Compound & Symmetry & Method & Elastic shear modulus [GPa] \\
\hline
Sn₅O₈ & No. 14 & ML-r2SCAN meta-GGA & 38.8 \\